{"formula": "Ca₅Cr₃O₁₂Cl", "sg": "P6₃", "xc": "ML-r2SCAN+U", "energy separation to the next valence band of the same spin [eV]": 0.00}